Rough figures, taken from calculations and perturbed at random

1. hexagonal La2O3, Hf on the La sublattice immediately neighbouring substitutional Hf on the La site: approximate HSE06 (remark: a level of Hf_La(0) may be missing) binding energy in the neutral charge state 0.78 eV
2. 4H-SiC in P63mc, C at an interstitial site immediately neighbouring F at an interstitial site: approximate HSE06 complex binding energy, C_i(0) + F_i(-1) → C_i–F_i(-1) 0.68 eV
3. β-Ga2O3, substitutional Cl on the O site directly beside Ti occupying one Ga site: approximate HSE06 binding energy (positive if they attract) (Cl_O(+1) + Ti_Ga(0) → Cl_O–Ti_Ga(+1)) 0.09 eV
4. baddeleyite-type HfO2, complex of the O monovacancy and the Mg_Hf substitutional defect at nearest-neighbour separation: approximate HSE06 (remark: the host may rearrange around Mg_Hf–v_O(+2); the host may rearrange around Mg_Hf(+2)) binding energy evaluated at the host's own trapped hole's level 0.53 eV
5. wurtzite GaN in P63mc, first-neighbour pair formed by substitutional O on the N site and Fe at a site normally held by Ga: approximate HSE06 binding energy with pair and constituents neutral 1.1 eV
6. zinc-blende InP, complex of tin at an indium site and tin at an indium site: approximate HSE06 binding energy with pair and constituents neutral -0.65 eV
7. zinc-blende GaAs in F-43m, oxygen in place of one arsenic atom beside an In_Ga substitution: approximate HSE06 binding energy evaluated at the valence band's top 0.62 eV
8. α-Al2O3 in R-3c, nearest-neighbour configuration of Ge occupying one Al site and Cl substituting for O: approximate HSE06 complex binding energy with E_F at mid-gap -0.89 eV
9. bulk 2H-MoS2, F atom occupying a S site next to substitutional F on the S sublattice: approximate HSE06 binding energy (positive if they attract) (between neutral defects) 0.58 eV
10. bixbyite In2O3 in Ia-3, Mo on In's site next to Sn on In's site: approximate HSE06 binding energy with the Fermi level at the host's own trapped hole's level -0.9 eV
11. α-SnO in P4/nmm, F on O's site next to a vacancy of O: approximate HSE06 binding energy, neutral complex from neutral partners -0.15 eV
12. BN in F-43m, first-neighbour pair formed by a single H interstitial and Be occupying one B site: approximate HSE06 binding energy (attraction positive) for Be_B(-1) + H_i(-1) → Be_B–H_i(-2) -0.12 eV
13. wurtzite ZnO, N substituting for O as a nearest neighbour of one Li atom in an interstitial position: approximate HSE06 pair binding energy at total charge 0 0.54 eV
14. wurtzite AlN, Li on Al's site next to a vacancy of N: approximate HSE06 energy released by the reaction Li_Al(0) + v_N(+2) → Li_Al–v_N(+2) 3.23 eV
15. diamond-cubic Ge in Fd-3m, substitutional Ga on the Ge site paired with one F atom in an interstitial position at nearest-neighbour distance: approximate HSE06 binding energy (attraction positive) for Ga_Ge(-1) + F_i(-1) → Ga_Ge–F_i(-2) -0.64 eV
16. HfZrO4 in Pc, F on O's site next to La on Hf's site, an ordered alloy: approximate HSE06 energy lowering upon pairing, F_O(+1) + La_Hf(0) → F_O–La_Hf(+1) 0.26 eV
17. m-ZrO2, substitutional Si on the Zr sublattice beside substitutional Ga on the Zr sublattice: approximate HSE06 binding energy (positive if they attract) (Ga_Zr(0) + Si_Zr(0) → Ga_Zr–Si_Zr(0)) 0.37 eV
18. 3C-GaP, substitutional S on the P sublattice paired with a S atom occupying a P site: approximate HSE06 (remark: the host may rearrange around S_P–S_P(0)) energy lowering upon pairing, S_P(+1) + S_P(+1) + 2 e⁻ → S_P–S_P(0) 1.06 eV
19. bixbyite Y2O3, Si on Y's site next to Zr on Y's site: approximate HSE06 binding energy for Si_Y(+1) + Zr_Y(+1) → Si_Y–Zr_Y(+2) 0.52 eV
20. alpha-quartz GeO2 in P3121, complex of interstitial H and a single P atom replacing Ge at nearest-neighbour separation: approximate HSE06 (remark: the host may rearrange around P_Ge–H_i(0)) neutral complex dissociation energy 2.32 eV
21. cubic Sc2O3 in Ia-3, substitutional magnesium on the scandium sublattice paired with substitutional nitrogen on the oxygen sublattice: approximate HSE06 binding energy (positive if they attract) (Mg_Sc(-1) + N_O(+4) → Mg_Sc–N_O(+3)) 1.84 eV
22. silicon, Ge on the Si site next to a F interstitial: approximate HSE06 binding energy with pair and constituents neutral -0.19 eV
23. crystalline InGaZnO4, with Ga and Zn ordered in rows, V_In-V_O complex: approximate HSE06 binding energy when E_F lies at mid-gap 2.54 eV
24. β-Si3N4, H_i interstitial beside P in place of one Si atom: approximate HSE06 binding energy for P_Si(+1) + H_i(-1) → P_Si–H_i(0) 1.99 eV